Task: estimate the ML-HSE result for Tl2NiMn2O6 (space group R-3).
Answer: electronic dielectric constant 6.4

Task: estimate the ML-r2SCAN+rVV10 with HSE06 band edges result for CuScO2(11-20) [P63/mmc]/SiO2(01-11) [P3221].
Answer: hole barrier from CuScO2 into SiO2 3.2 eV

Q: What does ML-r2SCAN+rVV10 give for the (100) surface of ScNaGeS4 (space group P4/nnc)?
A: The ionization energy is 6.5 eV.

Q: What does an ML model of an optimally tuned hybrid with spin-orbit coupling give for MgSiN2 (magnesium silicon nitride) (space group Pna21)?
A: The predicted band-gap energy is 6.4 eV.

Task: estimate the ML-r²SCAN result for a neutral Ta vacancy (V_Ta) in Ta3Te5 (space group C2/m) (Ta-rich regime).
Answer: formation energy 1.3 eV

Task: estimate the ML-r²SCAN result for KWO11N3 (space group R-3c).
Answer: electronic dielectric constant 2.5

Q: What does ML-r²SCAN give for amorphous Sn73Zn10In10Ga7 oxide (remark: a learned potential made the glass)?
A: The static dielectric constant ε0 is 15.

Task: estimate the ML-r²SCAN result for Ag3Os on amorphous Al2O3 (remark: a learned potential made the glass; this method failed a lab check).
Answer: effective work function 4.2 eV

Q: What does ML-r2SCAN+rVV10 with HSE06 band edges give for MoS2(0001) [P63/mmc]/Ga2O3(100) [C2/m]?
A: The hole barrier from MoS2 into Ga2O3 is 2.3 eV.

Q: What does ML-HSE give for V4TiMnO12 (space group C2)?
A: The predicted band-gap energy is 2.2 eV.

Q: What does ML-r²SCAN give for calcium-phosphorus amorphous alloy (81 at.% Ca and 19 at.% P) (remark: a learned potential made the glass)?
A: The dens. is 2.0 g cm⁻³.

Q: What does ML-r2SCAN+rVV10 give for Re(10-11) [P63/mmc] on an AlGaAs2(100) [P-4m2] [zincblende (110)] substrate (remark: this method failed a lab check)?
A: The work of interfacial separation is 3.1 J/m^2.

Q: What does ML-r²SCAN give for the (0001) surface of SnCd2Te3 (space group R3m)?
A: The ionization energy is 4.9 eV.

Q: What does ML-r²SCAN give for SnNiBi2Te6 (space group P21/c) (remark: without LO-TO splitting)?
A: The maximum zone-center phonon frequency (no LO-TO splitting) is 177 cm^-1.

Task: estimate the ML-r2SCAN with HSE06 band edges result for a F antisite on the O site (F_O) in monoclinic lutetium oxyfluoride (Δμ at the growth limit of lowest defect ΔHf) (remark: further charges may be stable).
Answer: formation energy with the Fermi level at midgap -1.0 eV

Task: estimate the ML-r²SCAN result for HgAg2GeS4 (space group I-42m).
Answer: modulus of rigidity (G) 15 GPa

Q: What does ML-r2SCAN+rVV10 give for GeO4H10F6 (space group P-1)?
A: The hole effective mass is 15 m₀.

Task: estimate the ML-r2SCAN with HSE06 band edges result for the interface between NiBi2 and Ga2AsSb(001) (remark: this method failed a lab check).
Answer: n-type SBH 0.2 eV

Q: What does ML-r2SCAN with hybrid band edges give for amorphous LaYO3 on monolayer WS2 (remark: a learned potential made the glass; this method failed a lab check)?
A: The electron barrier from WS2 into LaYO3 is 3.4 eV.

Task: estimate the ML-r2SCAN+rVV10 with HSE06 band edges result for a Sb2Te(0001) [P-3m1] contact to La2Hf2O7(110) [Fd-3m] (remark: this method failed a lab check).
Answer: n-type SBH 3.5 eV

Task: estimate the ML-r²SCAN result for the (100) surface of CeSi2P2 (space group P4/nmm).
Answer: surface energy σ 0.8 J/m^2

Q: What does ML-RPBE give for the (11-1) surface of ScBiS2 (space group P2/c)?
A: The E_ads(O) from RPBE is 0.3 eV.

Q: What does ML-r2SCAN+rVV10 with HSE06 band edges give for monolayer GeS on Al(110) (remark: this method failed a lab check)?
A: The n-type SBH is 0.9 eV.

Task: estimate the ML-r²SCAN result for the (123) surface of La3Zn2Ir9 (space group Immm).
Answer: surface energy σ 1.7 J/m^2